Estimated by a model fitted to DFT

| Formula | Functional | Remark | Result |
|---|---|---|---|
| cubic AlAs (110)/ilmenite-type CaSnO$_{3}$ (01-12) | surrogate r2SCAN+rVV10 | - | separation work 1.64 J/m² |
| Pnnm PtGe2(110) on Fdd2 Au2O3(110) | surrogate r2SCAN+rVV10 | this method failed a lab check: work of separation | separation work 3.85 J/m² |
| cubic KMgF$_{3}$ (110)/cubic BaO (100) | surrogate r2SCAN+rVV10 | - | separation work 0.4 J/m² |
| I-42d CdSiAs2(101) on Fm-3m Xe(100) | surrogate r2SCAN+rVV10 | - | separation work 0.17 J/m² |
| Cu3Au-type VIr$_{3}$ (100)/tetragonal Sr$_{4}$As$_{2}$O (001) | surrogate r2SCAN+rVV10 | this method failed a lab check: work of separation | separation work 1.85 J/m² |
| CrB-type NiB (010)/orthorhombic MoP$_{2}$ (111) | surrogate r2SCAN+rVV10 | - | separation work 2.4 J/m² |
| monoclinic TaSb$_{2}$ (20-1)/body-centered cubic Nb (110) | surrogate r2SCAN+rVV10 | - | separation work 2.8 J/m² |
| hexagonal Cr$_{2}$AlC (0001)/B32 LiGa (111) | surrogate r2SCAN+rVV10 | - | separation work 2.85 J/m² |
| face-centered cubic Al (111)/hexagonal PbI$_{2}$ (0001) | surrogate r2SCAN+rVV10 | this method failed a lab check: work of separation | separation work 0.26 J/m² |
| P42/mnm MgH2(101) on F-43m BP(110) | surrogate r2SCAN+rVV10 | - | separation work 2.22 J/m² |
| cubic Si (100)/trigonal Rb$_{2}$PtC$_{2}$ (10-10) | surrogate r2SCAN+rVV10 | - | separation work 0.94 J/m² |
| face-centered cubic Ac (110)/body-centered cubic Mo (110) | surrogate r2SCAN+rVV10 | - | separation work 2.51 J/m² |
| scheelite-type CaWO$_{4}$ (001)/cubic ZnS (100) | surrogate r2SCAN+rVV10 | - | separation work 0.86 J/m² |
| NiAs-type RhTe (10-10)/trigonal CaI$_{2}$ (0001) | surrogate r2SCAN+rVV10 | this method failed a lab check: work of separation | separation work 0.22 J/m² |
| cubic LaZn (110)/tetragonal PdHg (101) | surrogate r2SCAN+rVV10 | - | separation work 2.19 J/m² |
| L12 Ni$_{3}$Si (111)/B3 AlSb (111)A | surrogate r2SCAN+rVV10 | this method failed a lab check: work of separation | separation work 2.07 J/m² |
| hexagonal Pt$_{2}$Si$_{3}$ (10-10)/TiO$_{2}$ (112) [I4$_{1}$/amd] | surrogate r2SCAN+rVV10 | this method failed a lab check: work of separation | separation work 1.11 J/m² |
| P6/mmm LaCu2(10-10) on I41/amd TiO2(101) | surrogate r2SCAN+rVV10 | this method failed a lab check: work of separation | separation work 1.7 J/m² |
| Cu (001) on In$_{2}$O$_{3}$ (11−20) (corundum type) | surrogate r2SCAN+rVV10 | this method failed a lab check: a work of adhesion's change between two substrates | ideal work of separation (W$_{sep}$) 1.68 J/m² |
| D8m W$_{5}$Si$_{3}$ (110)/triclinic Te$_{3}$SeO$_{8}$ (001) | surrogate r2SCAN+rVV10 | this method failed a lab check: work of separation | separation work 3.82 J/m² |
| P63/m Ti3Se4(11-20) on Pnma Ni2Si(101) | surrogate r2SCAN+rVV10 | - | separation work 1.59 J/m² |
| orthorhombic YBO$_{3}$ (100)/half-Heusler HoNiSb (110) | surrogate r2SCAN+rVV10 | - | separation work 1.68 J/m² |
| cubic CoSi$_{2}$ (110)/cubic Mg$_{2}$Si (110) | surrogate r2SCAN+rVV10 | this method failed a lab check: work of separation | separation work 2.2 J/m² |
| Cmcm YGe(111) on P4/mmm TiAl(001) | surrogate r2SCAN+rVV10 | - | separation work 3.38 J/m² |